Rough figures, taken from calculations and perturbed at random

cubic boron nitride, complex of a missing B atom and a Be atom occupying a B lattice site by approximate HSE06 (remark: Be_B–v_B(-3) may not be converged; Be_B–v_B can rearrange into a lower defect) -> transition level ε(2−/3−) measured from the VBM 3.78 eV
monoclinic hafnium dioxide, complex of a Zr atom occupying a Hf lattice site and a Sn atom occupying a Hf lattice site by approximate HSE06 -> binding energy E_b (> 0 is attractive) for Fermi energy at mid-gap 0.01 eV
α-quartz silicon dioxide, complex of a H interstitial and a Sn atom occupying a Si lattice site by approximate HSE06 -> binding energy E_b (> 0 is attractive) for neutral defects 2.18 eV
monoclinic zirconium oxide [P21/c], complex of a H interstitial and a Hf atom occupying a Zr lattice site by approximate HSE06 -> binding energy E_b (> 0 is attractive) for Fermi level at the host's own trapped hole's level 0.32 eV
aluminium nitride (AlN), migration of the Ag interstitial, q = +1 by approximate HSE06 -> (0 0 1) in-plane migration barrier 0.83 eV
gallium(III) nitride (GaN), complex of a Sn atom occupying a Ga lattice site and a S atom occupying a N lattice site by approximate HSE06 -> transition level ε(2+/+) measured from the VBM 3.21 eV
lanthanum aluminum oxide (LaAlO3) [R-3c], migration of the Ag interstitial, rhombohedral, q = +1 by approximate r²SCAN -> E_m (3D) 1.11 eV
rutile GeO2 [P42/mnm], Al on Ge's site next to a vacancy of O by approximate HSE06 -> binding energy E_b (> 0 is attractive) for neutral defects 3.05 eV